Formula; Symmetry; Theory; Drude plasma energy ħΩ_p [eV]
Mg5Rh2Si; Pbam; ML-DFT-r2SCAN; 3.9